A fitted model's guesses for known or invented materials

When monoclinic BIn2 (C2/c) is calculated with ML-DFT (r2SCAN), the intensity reflection coefficient at 633 nm is 74.1 %.

We ran ML-DD-r2SCANH with spin-orbit coupling on monoclinic Ca2P7Cl (P21/m) and found that its Eg^dir − Eg (DD-r2SCANH) is 0.118 eV.

We ran ML-DFT (r2SCAN) on rhombohedral Ta3Ti4YN8 (R-3m) and found that its ε2^inter(0.75 eV) is 34.3.

We ran ML-DFT (r2SCAN) on orthorhombic SnY6Si2 (Immm) and found that its stiffness matrix element C11 is 116 GPa.

When PdMn2Au (P4/mmm) is calculated with ML-DFT (r2SCAN), the ε2^inter(0.75 eV) is 27.1.

We ran ML-r2SCAN+rVV10 on triclinic CuCsS6 (P-1) and found that its bulk modulus under hydrostatic loading is 16 GPa.

We ran ML-r2SCANh on triclinic Mg23GeP16 (P1) and found that its predicted Eg (with SOC) is 1.85 eV.

When Mg4Cu3SnAu3S17 (I4/mmm) is calculated with ML-DFT (r2SCAN), the predicted ∂Eg/∂(ln V) is 0.46 eV.